These calculated values have been blurred a little, so none is exact

We ran approximate HSE06 on C on O's site next to F on O's site in alpha-Al2O3 (R-3c) (remark: C_O–F_O(-1) has rearranged away from the named sites) and found that its binding energy (positive if they attract) (C_O(-2) + F_O(+1) → C_O–F_O(-1)) is 1.54 eV. When a F–F defect pair (F_i–F_C) in 4H-carborundum is calculated with approximate HSE06, the transition level below conduction band (+2/+1) is 0.6 eV.